Machine-learning estimates for materials that may not exist

At the ML-DFT-r2SCAN level, the (001) surface of CdZnTe2 in P-4m2 shows a surface formation energy of 0.35 J/m^2.

At the ML-DFT-r2SCAN level, W3Be on amorphous ZrO2 (remark: a learned potential made the glass) shows an unrelaxed W_sep of 3.18 J/m^2.

At the ML-r2SCAN, quasi-harmonic to first order level, the Fe-Cr-Al compound Fe3Cr3Al2 in Ia-3d shows a r²SCAN orientation-averaged coefficient of linear thermal expansion at 300 K of 12.1 ppm/°C.

According to ML-r2SCAN+rVV10 with HSE06 band edges, monolayer HfSe2 on VTe2 (remark: this method failed a lab check) has an n-type Schottky barrier of 0.27 eV.

At the ML-r2SCAN+rVV10, from the Fermi surface level, BaSb2 in P-3m1 shows an average plasma frequency ωp of 1.92 eV.

At the ML model of a dielectric-dependent hybrid+SOC level, the LaLuO3/BaxSr1−xZrO3 (x = 0.5) interface (substrate: BaHf0.75Ti0.25O3(001)) (remark: this method failed a lab check) shows a band offset VBM(first layer) − VBM(second layer) of 0.77 eV.

At the ML-DFT-r2SCAN level, Pd2Ge on AlGaAs2(001) shows an interfacial energy γ of 0.90 J/m^2.

According to ML-DFT-HSE06, interstitial N in ZnSnN2 in I-42d (remark: further charges may be stable) has an E(0/1−) - E_VBM of 1.59 eV.

At the ML-r2SCAN+rVV10 level, Immm Na2PtO2(001) on Fm-3m CaTe(100), fit 2 (remark: this method failed a lab check) shows an interfacial work of separation of 0.54 J/m^2.

At the ML-HSE06+SOC level, the In0.4375Ga0.5625As0.125P0.875/InxAl1−xP (x = 0.125) interface (substrate: GaP(001)) (remark: this method failed a lab check) shows a band offset VBM(first layer) − VBM(second layer) of 0.72 eV.

At the ML-DFT-HSE06 level, protactinium molybdenum oxide (PaMo2O8) in Cm shows a predicted Eg of 1.61 eV.

According to ML-DFT-r2SCAN, magnesium selenide (MgSe) in P63mc (calculated at 300 K) has a κL (isotopically pure) of 25.8 W/(m K).

At the ML-DFT-r2SCAN level, the (110) facet of magnesium copper arsenide (MgCuAs) in Imma shows a surface formation energy of 0.61 J/m^2.

According to ML-r2SCAN+rVV10, magnesium aluminum cadmium telluride (MgAl4CdTe8) in P4mm has a bulk elastic modulus of 28.9 GPa.

According to ML-DFT-HSE06, the (103) surface of KCu2(TeO4)2(OH)2 in I4/mmm (from the bulk band edges) has an E_vac − E_VBM of 7.94 eV.

According to ML-r2SCAN+rVV10, lithium lead iodide (Li2PbI4) in Cmmm has an electron effective mass of 0.48 m₀.

At the ML-DFT-r2SCAN level, TaMoN deposited on GaAs(100) shows an interfacial energy γ of 0.51 J/m^2.

At the ML-HSE06 on a learned potential's paths level, Sc migration by the interstitial mechanism in Ho3ScS6 in Ia-3 (charge: 1, path: the easiest) shows a barrier height for migration of 1.56 eV.

At the ML-r2SCAN+rVV10 level, the (001) facet of AgNa2SbS4 in P4mm shows a surface formation energy of 0.36 J/m^2.

At the ML-vdW-DF3-opt2 level, silver molybdenum oxide (AgMoO3) in R3c shows a predicted Eg of 0.00 eV.

According to ML-DFT-r2SCAN, the Sr-Ca-La compound Sr14CaLa in P4/mmm has an E_form of 0.04 eV atom⁻¹.

At the ML-r2SCAN+rVV10 with HSE06 band edges level, S on the Na site (S_{Na}) in sodium cadmium indium sulfide (NaCd2InS4) in I-42m (remark: further charges may be stable) shows an E(1+/0) - E_VBM of 1.05 eV.

At the ML-DFT-r2SCAN level, a dilute Ta solute in Ti in P63/mmc shows a solution energy relative to the elemental solute of 0.33 eV.

At the ML-r2SCAN with HSE06 band edges level, GdB6 deposited on InAlAs2(001) (remark: this method failed a lab check; 4f levels left out) shows an n-type Schottky barrier of 0.31 eV.